Learned estimates of DFT results for known or invented materials (not calculations)

- amorphous Al0.46Hf0.36La0.18O1.68: ML-r2SCAN+rVV10 (remark: a learned potential made the glass) density 6.34 g/cm³